# Estimates from a network trained on simulations (not first-principles results)

## Te66S18As16 glass
ML-HSE06 results
remark: a learned potential made the glass
predicted gap without tail states: 1.32 eV

## LiReBi4S2O8 (010) surface in Immm, No. 71
ML-r2SCAN results
ionization potential: 5.22 eV

## HfMnCu4Rh2Se8 in P21/c, No. 14
ML-rev-vdW-DF2 results
energy of formation: -0.45 eV per atom

## SmGd2DyC8 in P312, No. 149
ML-r2SCAN, quasi-harmonic to first order results
mean linear thermal expansion at 300 K by r2SCAN: 7.9 10⁻⁶/K